Estimates for ideal, clean interfaces

| Compound | Functional | Remark | Work of separation [J/m²] |
|---|---|---|---|
| rhombohedral AlF₃(01-12)/spinel ZnAl₂S₄(100) | ML-estimated r2SCAN+rVV10 | - | 1.3 |
| C49 ZrSi₂(021)/orthorhombic NbB(111) | ML-estimated r2SCAN+rVV10 | - | 3.5 |
| cubic ErSb(100)/orthorhombic MgB₄(101) | ML-estimated r2SCAN+rVV10 | this method failed a lab check: work of separation | 1.5 |
| P63/mmc Ti(10-10) on P-31m Ta2N(11-2-1) | ML-estimated r2SCAN+rVV10 | - | 4.8 |
| trigonal SiTe₂(10-10)/hexagonal Ru₇B₃(0001) | ML-estimated r2SCAN+rVV10 | - | 3.8 |
| hexagonal YB₂(10-11)/cubic Na₂Se(111) | ML-estimated r2SCAN+rVV10 | this method failed a lab check: work of separation | 0.7 |
| orthorhombic Pd₇Se₄(010)/tetragonal Ag₄SiO₄(111) | ML-estimated r2SCAN+rVV10 | this method failed a lab check: work of separation | 1.6 |
| bcc V(110)/cubic YSb(100) | ML-estimated r2SCAN+rVV10 | - | 2.5 |